Estimates, from a fitted model

For each compound: ML-estimated atomic volume [Å³]; ML-estimated hardness [gigapascals]; ML-estimated Debye θ [K]
Ta4SmNaO12 | 12.36 9.9 411
Sb10Se19 | 26.9 0.90 172
Mn3Te2C9O9 | 16.94 3.24 254
NaFe2HP2Se8 | 23.5 1.73 189
Ba2CaRhO6 | 14.70 8.2 390
InLi3P2S8 | 21.3 2.25 268
ZnNa2KAs2H5O6 | 13.40 1.82 313
DySiGa | 19.41 4.52 354
V2Mg3Sr3TeO14 | 13.13 6.6 460
LaCaF4 | 15.19 3.70 363
Eu1.45Ta2.94Li2Sb0.06O10 | 12.16 8.3 418
Zn0.866Ba0.134O | 13.25 5.0 379
GaSrGeH | 19.60 4.27 334
YbH4Br3O11 (space group No. 2) | 12.90 2.25 265
PdMgNd | 22.7 3.42 208
NiC4Cl4 | 21.0 2.07 206
Cd3Si3B2O12 | 10.64 8.8 517
Ni18Fe13Ce33C34 | 15.79 7.0 322
NdBa2C3O9F | 13.49 3.42 365
Fe2Co2PbO8 | 10.98 8.1 425
Ag5CsS3 (space group No. 174) | 23.1 0.62 164
Au2BaSr4O8 | 15.68 5.01 324
ScYbSe3 | 24.1 2.74 230
BaMg4N4O2 | 12.86 7.0 502
SnRbK3F8 | 18.05 1.00 265
RbAl3Te5 | 34.1 1.60 158
Os4Ba5Ca2O2 | 27.9 3.09 154
MnNa2H2OF5 (space group No. 11) | 11.44 2.10 350
MoRePrO8 | 15.62 4.23 275
La0.98Ca0.02CoO3 | 11.13 9.4 423
Sc2Mg2B4O11 | 9.51 10.4 756
ZnCsAsF8 | 15.79 1.83 221